At the ML-HSE06 level, orthorhombic ZnMgCl₄ [I222] shows an estimated band gap of 6.13 eV.

At the ML model of an optimally tuned hybrid with spin-orbit coupling level, monoclinic Pd₆Tl₃Ca₂N₆O₃₀ [P2₁] shows an estimated band gap of 1.84 eV.

According to an ML model of an optimally tuned hybrid with spin-orbit coupling, triclinic In₃CdAsTe₄ [P1] has an estimated band gap of 1.36 eV.

At the ML-HSE06 level, orthorhombic Li₂Na₂B₂O₅ [Cmcm] shows an estimated band gap of 6.07 eV.

At the ML-HSE06 level, monoclinic NiAgSe₄ [P2/c] shows an estimated band gap of 0.00 eV.

At the ML-HSE06 level, monoclinic PdS₂ (palladium disulfide) [P2₁/c] shows an estimated band gap of 1.35 eV.

At the ML-HSE06 level, orthorhombic Bi₃Cr₂AlO₆ [Ima2] shows an estimated band gap of 0.00 eV.

According to ML-HSE06, YFe11Si4 [R-3m] has an estimated band gap of 0.00 eV.

According to ML-HSE06, monoclinic Pu₃Nb₈Sb₄Pd₁₆Au₂ [C2/m] has an estimated band gap of 0.00 eV.

At the ML-HSE06 level, monoclinic Fe₄CaRaO₇ [Cc] shows an estimated band gap of 2.35 eV.

At the ML-HSE06 level, Cs3Ca7Cl2F15 [Cmmm] shows an estimated band gap of 7.23 eV.

According to ML-HSE06, triclinic EuNi₃As₂Rh₇O₂₆ [P1̄] has an estimated band gap of 0.05 eV.